amorphous In2O3-SnO2-MgO (32.5 mol% In2O3 and 27.8 mol% MgO, balance SnO2) | ML-r2SCAN+rVV10 (remark: a learned potential made the glass) | material density 6.23 g/cc
amorphous ZnO-WO3-In2O3 (45.1 mol% WO3 and 2.6 mol% In2O3, balance ZnO) | ML-r2SCAN+rVV10 (remark: a learned potential made the glass) | material density 5.99 g/cc
amorphous Hf64Si28La8 oxynitride with 16% N | ML-r2SCAN+rVV10 (remark: a learned potential made the glass) | material density 7.42 g/cc
amorphous Zr0.69Hf0.31OxNy (N/(N+O) = 0.2) | ML-r2SCAN+rVV10 (remark: a learned potential made the glass) | material density 6.87 g/cc
amorphous Cu45Si22B24P9 | ML-r²SCAN (remark: a learned potential made the glass) | material density 5.60 g/cc
amorphous Co46Ti34Zr20 | ML-r²SCAN (remark: a learned potential made the glass) | material density 6.90 g/cc
amorphous Ge30Ag34Te36 | ML-r2SCAN+rVV10 (remark: a learned potential made the glass) | material density 6.80 g/cc
amorphous SiO2-SnO2-WO3 (39 mol% SnO2 and 21 mol% WO3, balance SiO2) | ML-r2SCAN+rVV10 (remark: a learned potential made the glass) | material density 4.61 g/cc
amorphous Ga4Ge6Se50Te40 | ML-r2SCAN+rVV10 (remark: a learned potential made the glass) | material density 4.99 g/cc
amorphous Hf0.42Zr0.3Ta0.28OxNy (N/(N+O) = 0.5) | ML-r2SCAN+rVV10 (remark: a learned potential made the glass) | material density 8.58 g/cc
amorphous BaO-SiO2 (32 mol% SiO2, balance BaO) | ML-r2SCAN+rVV10 (remark: a learned potential made the glass) | material density 4.89 g/cc
amorphous Si0.82Zr0.18OxNy (N/(N+O) = 0.06) | ML-r2SCAN+rVV10 (remark: a learned potential made the glass) | material density 2.74 g/cc
amorphous LiOxNy (N/(N+O) = 0.47) | ML-r2SCAN+rVV10 (remark: a learned potential made the glass) | material density 2.26 g/cc
amorphous Ti34Zr66 | ML-r²SCAN (remark: a learned potential made the glass) | material density 5.98 g/cc
amorphous Ge64Li24B12 oxide | ML-r2SCAN+rVV10 (remark: a learned potential made the glass) | material density 3.67 g/cc
amorphous Sn44Ga31In25 oxide | ML-r2SCAN+rVV10 (remark: a learned potential made the glass) | material density 6.35 g/cc